Surrogate-model predictions

Formula & Method & Remark & Work of separation [J/m²] \\
\hline
β-W(110)/orthorhombic gadolinium aluminate (100) interface & estimated r2SCAN+rVV10 & this method failed a lab check: work of separation & 2.7 \\